Y₂GaC (space group R-3m, no. 166); ML-r2SCAN; plasma frequency: 3.41 eV
MoNi₁₂Sb₃ (space group P4/mmm, no. 123); ML-r2SCAN; plasma frequency: 2.98 eV
Lu₂GaC₂ (space group Pnma, no. 62); ML-r2SCAN; plasma frequency: 3.29 eV
YNi4Mg (space group P6/mmm); ML-r2SCAN; plasma frequency: 3.51 eV
Sc₆Ir₂In (space group Immm, no. 71); ML-r2SCAN; plasma frequency: 1.55 eV
Ni4Al3Si (space group P4/mmm); ML-r2SCAN; plasma frequency: 6.26 eV
Rh₇Zn (space group Fm-3m, no. 225); ML-r2SCAN; plasma frequency: 7.51 eV
La10Zn5Sb6As9Pd20 (space group R3m); ML-r2SCAN; plasma frequency: 2.28 eV